Surrogate-model predictions

ML-estimated HSE06 run on baddeleyite-type HfO2, Si_Hf-K_i pair finished: binding energy for all-neutral constituents = 1.93 eV
estimated HSE06 run on zinc-blende SiGe, beryllium atom occupying a silicon site paired with sulfur substituting for germanium, an ordered alloy finished: binding energy (positive if they attract) (Fermi level at the conduction band's bottom) = 1.15 eV
ML-estimated HSE06 run on rock-salt MgO, substitutional S on the O site and substitutional Mn on the Mg site on neighbouring sites finished: binding energy (positive if they attract) (Fermi level at mid-gap) = 0.44 eV
ML-HSE06 run on rutile GeO2, As_Ge-Be_Ge pair finished: binding energy at E_F = the valence band's top = 0.1 eV
ML-estimated HSE06 run on wurtzite ZnO [P63mc], Ge at a Zn site paired with Mg on the Zn site finished: binding energy (positive if they attract) (Fermi level at the valence band's top) = 0 eV
ML-HSE06 run on α-GaN, Sr_Ga substitutional defect paired with F at a site normally held by N at nearest-neighbour distance finished: binding energy (positive if they attract) (Fermi level at mid-gap) = 1.99 eV
ML-HSE06 run on 2H-AlN, first-neighbour pair formed by Cl on the N sublattice and the P_Al substitutional defect finished: reaction energy gain for Cl_N(0) + P_Al(-2) → Cl_N–P_Al(-2) = 3.11 eV
surrogate HSE06 run on corundum (Al2O3), vacancy left by a missing Al atom paired with the Na_Al substitutional defect at nearest-neighbour distance finished: binding energy (positive if they attract) (Na_Al(-2) + v_Al(-3) → Na_Al–v_Al(-5)) = -1.63 eV
estimated HSE06 run on HfZrO4 [Pc], As on Zr's site next to Ca on Hf's site, an ordered alloy finished: complex binding energy with E_F at mid-gap = 0.71 eV
ML-estimated HSE06 run on cuprite Cu2O, As_O-Fe_i pair finished: charge-neutral pair binding energy = 1.78 eV
ML-HSE06 run on m-ZrO2, Be on Zr's site next to S on O's site finished: binding energy (positive if they attract) (Be_Zr(0) + S_O(+2) → Be_Zr–S_O(+2)) = 4.75 eV
ML-predicted HSE06 run on diamond cubic Si, complex of a single Fe interstitial and an interstitial Fe atom at nearest-neighbour separation finished: complex binding energy with E_F at the conduction band's bottom = 0.35 eV